GaAs1−xSbx (x = 0.75)/GaAs1−xSbx (x = 0.6875), pseudomorphic on InP(001) / ML-HSE06 + spin-orbit coupling (remark: this method failed a lab check) / ΔEv (first layer relative to the second layer) 0.05 eV
GaAs1−xSbx (x = 0.75)/In0.875Ga0.125As0.0625P0.9375, pseudomorphic on InP(001) / ML-HSE06 + spin-orbit coupling (remark: this method failed a lab check) / ΔEv (first layer relative to the second layer) 1.00 eV
GaAs1−xSbx (x = 0.6875)/InxGa1−xAs (x = 0.3125), pseudomorphic on InAs0.8125P0.1875(001) / ML-HSE06 + spin-orbit coupling (remark: this method failed a lab check) / ΔEv (first layer relative to the second layer) 0.28 eV
Al0.6875Ga0.3125As0.5Sb0.5/AlAs1−xPx (x = 0.0625), pseudomorphic on GaAs(110) / ML-HSE06 + spin-orbit coupling (remark: this method failed a lab check) / ΔEv (first layer relative to the second layer) 1.00 eV
In0.375Al0.625P/In0.625Ga0.375As0.5Sb0.5 on InP(001) / ML-HSE06 + spin-orbit coupling (remark: this method failed a lab check) / ΔEv (first layer relative to the second layer) -1.15 eV
InxGa1−xN (x = 0.125)/InxAl1−xN (x = 0.0625), pseudomorphic on GaN(0001) / ML-HSE06 + spin-orbit coupling (remark: this method failed a lab check) / ΔEv (first layer relative to the second layer) 0.70 eV
Zn0.5625Cd0.4375Se0.375Te0.625/In0.1875Ga0.8125As0.625Sb0.375, pseudomorphic on GaSb(001) / ML-HSE06 + spin-orbit coupling (remark: this method failed a lab check) / ΔEv (first layer relative to the second layer) -0.70 eV
In0.6875Al0.3125As0.6875P0.3125/InxAl1−xAs (x = 0.25), pseudomorphic on InP(001) / ML-HSE06 + spin-orbit coupling (remark: this method failed a lab check) / ΔEv (first layer relative to the second layer) 0.05 eV
Zn0.0625Cd0.9375S0.0625Te0.9375/MgS0.375Te0.625 on CdTe(001) / ML-HSE06 + spin-orbit coupling (remark: this method failed a lab check) / ΔEv (first layer relative to the second layer) 0.58 eV
In0.875Ga0.125As0.125P0.875/In0.875Ga0.125As0.3125P0.6875, pseudomorphic on InP(110) / ML-HSE06 + spin-orbit coupling (remark: this method failed a lab check) / ΔEv (first layer relative to the second layer) -0.10 eV
AlSb/In0.375Ga0.625As on GaSb(001) / ML-HSE06 + spin-orbit coupling (remark: this method failed a lab check) / ΔEv (first layer relative to the second layer) -0.04 eV
InxGa1−xAs (x = 0.75)/GaSb, pseudomorphic on AlSb(001) / ML-HSE06 + spin-orbit coupling (remark: this method failed a lab check) / ΔEv (first layer relative to the second layer) -0.43 eV
Al0.0625Ga0.9375As0.5Sb0.5/In0.9375Al0.0625As0.5P0.5, pseudomorphic on In0.5Ga0.5As(110) / ML-HSE06 + spin-orbit coupling (remark: this method failed a lab check) / ΔEv (first layer relative to the second layer) 0.49 eV
Si1−xSnx (x = 0.03125)/Si1−xSnx (x = 0.125), pseudomorphic on Si(001) / ML-HSE06 + spin-orbit coupling (remark: this method failed a lab check) / ΔEv (first layer relative to the second layer) -0.37 eV
Hg0.375Zn0.625S0.625Se0.375/ZnSe on AlAs(001) / ML-HSE06 + spin-orbit coupling (remark: this method failed a lab check) / ΔEv (first layer relative to the second layer) -0.08 eV
GaAs/GaAs0.375P0.625 on InP(001) / ML-HSE06 + spin-orbit coupling (remark: this method failed a lab check) / ΔEv (first layer relative to the second layer) 0.12 eV